Values estimated by a neural network for possibly hypothetical materials (not simulated directly).

Compound & Symmetry & Functional & Hole mass [m₀] \\
\hline
triclinic K$_2$CaZn$_2$C$_2$S$_6$F$_4$ & P$\bar{1}$, triclinic & ML-DFT (r2SCAN) & 4.4 \\
tetragonal Ra$_2$ScO$_3$I & P4/nmm, tetragonal & ML-r2SCAN+rVV10 & 1.67 \\
Hg2GaCl5 & P312 & ML-r2SCAN+rVV10 & 2.42 \\
orthorhombic CsGaH$_4$ & Pnma, orthorhombic & ML-DFT (r2SCAN) & 3.7 \\